{"compound": "amorphous Hf0.68Y0.26Si0.06O0.748N0.748", "method": "ML-r2SCAN+rVV10", "remark": "a learned potential made the glass", "mass density ρm [g cm⁻³]": 8.37}